Machine-learning estimates for possibly hypothetical materials.

ML-r2SCAN run on Na₂H₂P₂O₇ (Fddd, No. 70) (remark: without LO-TO splitting) finished: top zone-centre optical mode = 2697 cm^-1